{"formula": "SrCa2S3", "sg": "Immm", "case": "temp. 300 K", "xc": "ML-r2SCAN+rVV10", "frequency below which phonons contribute 90% of κL [cm-1]": 172}
{"formula": "LuYO2(O2)", "sg": "Cm", "case": "temp. 300 K", "xc": "ML-r2SCAN+rVV10", "frequency below which phonons contribute 90% of κL [cm-1]": 172}
{"formula": "Ca2GdRuO6", "sg": "P21/c", "case": "temp. 300 K", "xc": "ML-r2SCAN meta-GGA", "frequency below which phonons contribute 90% of κL [cm-1]": 186}
{"formula": "BeInGaSe4", "sg": "I-4", "case": "temp. 300 K", "xc": "ML-r2SCAN+rVV10", "frequency below which phonons contribute 90% of κL [cm-1]": 76}
{"formula": "Mg2TeSe", "sg": "I-42d", "case": "at 300 K", "xc": "ML-r2SCAN+rVV10", "frequency below which phonons contribute 90% of κL [cm-1]": 82}
{"formula": "BaTa2O6", "sg": "P63/mcm", "case": "temp. 300 K", "xc": "ML-r2SCAN meta-GGA", "frequency below which phonons contribute 90% of κL [cm-1]": 228}
{"formula": "SrYAgTeS2", "sg": "Pmn21", "case": "temp. 300 K", "xc": "ML-r2SCAN+rVV10", "frequency below which phonons contribute 90% of κL [cm-1]": 129}
{"formula": "ErScV2O8", "sg": "I-4m2", "case": "temp. 300 K", "xc": "ML-r2SCAN meta-GGA", "frequency below which phonons contribute 90% of κL [cm-1]": 265}
{"formula": "CaGe(PO4)2", "sg": "C2/c", "case": "at 300 K", "xc": "ML-r2SCAN meta-GGA", "frequency below which phonons contribute 90% of κL [cm-1]": 244}
{"formula": "Pb2Mn2O5", "sg": "Pbam", "case": "temp. 300 K", "xc": "ML-r2SCAN+U", "frequency below which phonons contribute 90% of κL [cm-1]": 330}
{"formula": "ordered Ba1.5Ca1.5CrO6", "sg": "P63cm", "case": "temp. 300 K", "xc": "ML-r2SCAN meta-GGA", "frequency below which phonons contribute 90% of κL [cm-1]": 251}
{"formula": "RbPrS2", "sg": "Fd-3m", "case": "temp. 300 K", "xc": "ML-r2SCAN+rVV10", "frequency below which phonons contribute 90% of κL [cm-1]": 98}
{"formula": "Rb2LiAsS4", "sg": "Cmc21", "case": "temp. 300 K", "xc": "ML-r2SCAN meta-GGA", "frequency below which phonons contribute 90% of κL [cm-1]": 108}
{"formula": "Rb2NaNb9O24", "sg": "Pca21", "case": "temp. 300 K", "xc": "ML-r2SCAN meta-GGA", "frequency below which phonons contribute 90% of κL [cm-1]": 369}
{"formula": "Ca2CdAs2", "sg": "Cmc21", "case": "at 300 K", "xc": "ML-r2SCAN meta-GGA", "frequency below which phonons contribute 90% of κL [cm-1]": 112}
{"formula": "TiRuO4", "sg": "I41md", "case": "temp. 300 K", "xc": "ML-r2SCAN+U", "frequency below which phonons contribute 90% of κL [cm-1]": 236}
{"formula": "MgSeO3", "sg": "C2/c", "case": "at 300 K", "xc": "ML-r2SCAN meta-GGA", "frequency below which phonons contribute 90% of κL [cm-1]": 181}
{"formula": "ZnVGeO5", "sg": "P-1", "case": "temp. 300 K", "xc": "ML-r2SCAN+U", "frequency below which phonons contribute 90% of κL [cm-1]": 280}
{"formula": "BaZn2O3", "sg": "Immm", "case": "temp. 300 K", "xc": "ML-r2SCAN meta-GGA", "frequency below which phonons contribute 90% of κL [cm-1]": 235}
{"formula": "Na8ScCo7S2O14", "sg": "Cc", "case": "temp. 300 K", "xc": "ML-r2SCAN+U", "frequency below which phonons contribute 90% of κL [cm-1]": 195}
{"formula": "BaB2S3O13", "sg": "Cc", "case": "temp. 300 K", "xc": "ML-r2SCAN meta-GGA", "frequency below which phonons contribute 90% of κL [cm-1]": 502}
{"formula": "Ca2SrIn2O6", "sg": "I4/mmm", "case": "temp. 300 K", "xc": "ML-r2SCAN meta-GGA", "frequency below which phonons contribute 90% of κL [cm-1]": 308}
{"formula": "NiSb2O6", "sg": "P42/mnm", "case": "at 300 K", "xc": "ML-r2SCAN+U", "frequency below which phonons contribute 90% of κL [cm-1]": 200}
{"formula": "Li6MgBeO6", "sg": "P21", "case": "temp. 300 K", "xc": "ML-r2SCAN meta-GGA", "frequency below which phonons contribute 90% of κL [cm-1]": 214}
{"formula": "NdTiSbO6", "sg": "P312", "case": "temp. 300 K", "xc": "ML-r2SCAN meta-GGA", "frequency below which phonons contribute 90% of κL [cm-1]": 189}
{"formula": "AsO2F", "sg": "Cc", "case": "at 300 K", "xc": "ML-r2SCAN meta-GGA", "frequency below which phonons contribute 90% of κL [cm-1]": 201}
{"formula": "Na2Y3Ta2Mn3N10", "sg": "Fdd2", "case": "temp. 300 K", "xc": "ML-r2SCAN meta-GGA", "frequency below which phonons contribute 90% of κL [cm-1]": 178}
{"formula": "Ag2ZrS3", "sg": "P21/m", "case": "temp. 300 K", "xc": "ML-r2SCAN+rVV10", "frequency below which phonons contribute 90% of κL [cm-1]": 177}
{"formula": "BaSbAsO6", "sg": "P312", "case": "temp. 300 K", "xc": "ML-r2SCAN meta-GGA", "frequency below which phonons contribute 90% of κL [cm-1]": 238}
{"formula": "Na7Pr3Si2Te2Se10", "sg": "Fd-3m", "case": "temp. 300 K", "xc": "ML-r2SCAN+rVV10", "frequency below which phonons contribute 90% of κL [cm-1]": 84}
{"formula": "Ca3MnN3", "sg": "Cmcm", "case": "temp. 300 K", "xc": "ML-r2SCAN meta-GGA", "frequency below which phonons contribute 90% of κL [cm-1]": 214}
{"formula": "SrAu2S4", "sg": "I41/a", "case": "temp. 300 K", "xc": "ML-r2SCAN meta-GGA", "frequency below which phonons contribute 90% of κL [cm-1]": 73.9}